Estimated by a model fitted to DFT

anatase TiO2, substitutional Y on the Ti site next to substitutional Mn on the Ti site by ML-estimated DFT-HSE06 (remark: shallow levels aren't counted) => (0/−) CTL above the VBM 1.38 eV
beta-Si3N4 (space group P6_3/m, #176), Na at an interstitial site next to substitutional Sb on the Si site by estimated DFT-HSE06 => E_bind for (Sb(Si)–Na(i))^{2-} from Sb(Si)^{-} + Na(i)^{-} (> 0 is attractive) 1.77 eV